Neural-network predictions (not calculations).

According to ML-r2SCAN with HSE06 band edges, Al_Si in monoclinic Pb5Zr4SiO15 [Cm, No. 8] (in the growth that favours it most) (remark: further charges may be stable) has an E_form (E_F at midgap) of -0.4 eV.

At the ML-r2SCAN with HSE06 band edges level, P_S in cubic calcium sulphide [Fm-3m, No. 225] (in the growth that favours it most) (remark: further charges may be stable) shows an E_form (E_F at midgap) of 0.9 eV.

At the ML-r2SCAN with HSE06 band edges level, U_V in trigonal RbUV2O8 [P-3m1, No. 164] (in the growth that favours it most) (remark: further charges may be stable) shows an E_form (E_F at midgap) of 1.4 eV.

According to ML-r2SCAN+rVV10 with HSE06 band edges, F on Na's site in Na2BiSbSe4 [C2] (in the growth that favours it most) (remark: further charges may be stable) has an E_form (E_F at midgap) of 0.8 eV.

According to ML-r2SCAN with HSE06 band edges, Ga vacancy in LiGaSi2 [Imm2] (in the growth that favours it most) (remark: further charges may be stable) has an E_form (E_F at midgap) of 1.8 eV.

According to an ML model of the study of a defect (r2SCAN, against HSE06's band edges), Sn on Bi's site in Bi2Al4O9 [Pbam] (remark: further charges may be stable) has an E_f(defect) at E_F = (E_V + E_C)/2 for the most favorable chemical potentials of 1.5 eV.

At the ML model of the study of a defect (r2SCAN, against HSE06's band edges) level, H_i in trigonal BaMgO2 [P3_121, No. 152] (remark: further charges may be stable) shows an E_f(defect) at E_F = (E_V + E_C)/2 for the most favorable chemical potentials of 0.8 eV.

At the ML-r2SCAN with HSE06 band edges level, H_i in triclinic Y16TiMo15O48 [P-1, No. 2] (in the growth that favours it most) (remark: further charges may be stable) shows an E_form (E_F at midgap) of 1.2 eV.